{"compound": "Ti6Ag2Ge4C3(001)", "space_group": "C2/c", "method": "ML-r²SCAN", "surface energy [J m⁻²]": 0.98}
{"compound": "Y3Rh3Si(011)", "space_group": "Cmcm", "method": "ML-r²SCAN", "surface energy [J m⁻²]": 1.40}
{"compound": "Cu2MgSnS4(010)", "space_group": "Pm", "method": "ML-r²SCAN+rVV10", "surface energy [J m⁻²]": 0.54}
{"compound": "Ni2PtO4(310)", "space_group": "Fd-3m", "method": "ML-r²SCAN+U", "surface energy [J m⁻²]": 1.64}
{"compound": "Ba3MgAg3Br10Cl(011)", "space_group": "C2/m", "method": "ML-r²SCAN+rVV10", "surface energy [J m⁻²]": 0.33}
{"compound": "YAsSe3", "space_group": "R3m", "system": "(0001) surface", "method": "ML-r²SCAN+D4", "surface energy [J m⁻²]": 0.12}
{"compound": "BaVZrNbO6(110)", "space_group": "F-43m", "method": "ML-r²SCAN+rVV10", "surface energy [J m⁻²]": 1.57}
{"compound": "cubic MgZrF6(100)", "method": "ML-r²SCAN", "surface energy [J m⁻²]": 0.45}
{"compound": "Zn3Pt2", "space_group": "P-1", "system": "(20-1) surface", "method": "ML-r²SCAN", "surface energy [J m⁻²]": 1.22}
{"compound": "Rb16Ag7La8RhCl48(111)", "space_group": "Fm-3m", "method": "ML-r²SCAN", "surface energy [J m⁻²]": 0.19}
{"compound": "Ba6Zn5Ga(010)", "space_group": "Immm", "method": "ML-r²SCAN", "surface energy [J m⁻²]": 0.48}
{"compound": "TaN(01-12)", "space_group": "R-3m", "method": "ML-PBEsol", "surface energy [J m⁻²]": 2.18}
{"compound": "ScSnF5(111)", "space_group": "C2/c", "method": "ML-r²SCAN+U+rVV10", "surface energy [J m⁻²]": 0.40}
{"compound": "Cs2Li6HfTe6(0001)", "space_group": "R-3", "method": "ML-r²SCAN", "surface energy [J m⁻²]": 0.21}
{"compound": "Ta2La8Si(001)", "space_group": "P4/mmm", "method": "ML-r²SCAN", "surface energy [J m⁻²]": 0.75}
{"compound": "Al3V12Ga3N26", "space_group": "P-1", "system": "(100) surface", "method": "ML-r²SCAN", "surface energy [J m⁻²]": 1.22}
{"compound": "Ba15Ga15NiSn4Pb3", "space_group": "I-4m2", "system": "(001) surface", "method": "ML-r²SCAN", "surface energy [J m⁻²]": 0.37}
{"compound": "Be2Cd2ZnTe5(510)", "space_group": "Cm", "method": "ML-r²SCAN+rVV10", "surface energy [J m⁻²]": 0.43}
{"compound": "CaMg2Au", "space_group": "Cmcm", "system": "(010) surface", "method": "ML-r²SCAN", "surface energy [J m⁻²]": 0.72}
{"compound": "AgHg2InTe4(001)", "space_group": "Cm", "method": "ML-r²SCAN+rVV10", "surface energy [J m⁻²]": 0.28}
{"compound": "Ta3Al(321)", "space_group": "Pm-3n", "method": "ML-r²SCAN", "surface energy [J m⁻²]": 2.41}
{"compound": "La3SnSi(001)", "space_group": "I4/mcm", "method": "ML-r²SCAN+rVV10", "surface energy [J m⁻²]": 1.00}
{"compound": "MgSbAs(10-1)", "space_group": "C2/m", "method": "ML-r²SCAN", "surface energy [J m⁻²]": 0.35}
{"compound": "Sc2Ga6Si6C(111)", "space_group": "C2", "method": "ML-r²SCAN", "surface energy [J m⁻²]": 0.93}